Machine-learning estimates, not calculations

alpha-Al$_2$O$_3$ (R$\bar{3}$c, #167), (N$_{i}$ + Na$_{i}$) complex | ML-HSE | binding energy (isolated defects minus complex) for N$_{i}^{-1}$ + Na$_{i}^{+1}$ → (N$_{i}$–Na$_{i}$)$^{0}$: 0.95 eV
bixbyite In$_2$O$_3$, (Al$_{In}$ + Na$_{In}$) complex | surrogate HSE (remark: shallow levels aren't counted) | (0/-1) level relative to the valence band maximum: 0.89 eV
4H-SiC (P63mc), Co on C's site next to Se on C's site | ML-estimated HSE | binding energy (isolated defects minus complex) for Co$_{C}^{-1}$ + Se$_{C}^{0}$ → (Co$_{C}$–Se$_{C}$)$^{-1}$: 0.42 eV
monoclinic ZrO$_2$ (P2$_1$/c, #14), (Cl$_{i}$ + Na$_{i}$) complex | ML-estimated HSE | binding energy (isolated defects minus complex) for Cl$_{i}^{-1}$ + Na$_{i}^{+1}$ → (Cl$_{i}$–Na$_{i}$)$^{0}$: 0.57 eV
polar orthorhombic HfO$_2$, Ni–vacancy pair moving on the Hf sublattice, q=-2 | ML-predicted HSE | migration barrier: 2.97 eV
monoclinic Ga$_2$O$_3$, (Sn$_{Ga}$ + Cl$_{i}$) complex | surrogate HSE | binding energy (isolated defects minus complex) for Sn$_{Ga}^{+1}$ + Cl$_{i}^{-1}$ → (Sn$_{Ga}$–Cl$_{i}$)$^{0}$: 0.62 eV